Learned estimates of DFT results for known or invented materials (not simulated directly).

Au3Ba on amorphous SiO2 was studied in ML-r²SCAN (remark: a learned potential made the glass), where its W_sep (unrelaxed) equals 1.19 J/m^2.